Machine-learning estimates, not calculations

h-BN (space group P6_3/mmc, hexagonal), F at the N position next to antisite N on the B sublattice by surrogate HSE06 (remark: shallow levels aren't counted) -> transition level below conduction band (0/-1) 0.72 eV
GaN (gallium nitride), C at the Ga position next to Hf at the Ga position by ML-predicted HSE06 (remark: shallow levels aren't counted) -> transition level above valence band (+2/+1) 2.68 eV